Estimated by a model fitted to DFT

According to ML-estimated r²SCAN+rVV10, the hexagonal Hf2S(0001)/hexagonal Ta5N6(0001) interface has a work per unit area to separate the interface into two free surfaces of 2.7 J m⁻². At the ML-estimated r²SCAN+rVV10 level, the hexagonal Nb4AlC3(0001)/hexagonal Dy(0001) interface shows a work per unit area to separate the interface into two free surfaces of 3.3 J m⁻².